At the ML-r2SCAN+rVV10 level, Sn32Bi7Sb40As (P31m) shows an elastic tensor component C11 of 75 GPa. At the ML-r²SCAN level, TaAg5Zn4 (P4/mmm) shows an elastic tensor component C11 of 148 GPa. At the ML-r²SCAN level, GaSiGe (P-62m) shows an elastic tensor component C11 of 138 GPa. According to ML-r²SCAN, Pu2Mn9Nb12Ag4 (R3m) has an elastic tensor component C11 of 204 GPa. At the ML-r²SCAN level, Sr2Ni3AgAs4 (P-4m2) shows an elastic tensor component C11 of 151 GPa. According to ML-r²SCAN, NiZnAl (I4mm) has an elastic tensor component C11 of 177 GPa. According to ML-r²SCAN, sodium trititanate (P21/m) has an elastic tensor component C11 of 164 GPa. At the ML-r²SCAN level, La4InSi3 (Pmm2) shows an elastic tensor component C11 of 115 GPa. At the ML-r2SCAN+rVV10 level, AuHfBr6 (P-1) shows an elastic tensor component C11 of 27 GPa. At the ML-r²SCAN level, SrCr2Sb2Pt3 (P-4m2) shows an elastic tensor component C11 of 157 GPa. According to ML-r2SCAN+rVV10, BaGe3O6 (P21/m) has an elastic tensor component C11 of 155 GPa. At the ML-r²SCAN level, Mg3Ni4Co4 (I-43m) shows an elastic tensor component C11 of 210 GPa. At the ML-r²SCAN level, CsCa(SCN)3 (P3) shows an elastic tensor component C11 of 33 GPa. According to ML-r2SCAN+rVV10, TiMoTe4 (P2/m) has an elastic tensor component C11 of 85 GPa. At the ML-r²SCAN level, Y4CoIr (C2/c) shows an elastic tensor component C11 of 88 GPa. At the ML-r²SCAN level, Hf3PtIr2Al3 (P-62m) shows an elastic tensor component C11 of 262 GPa.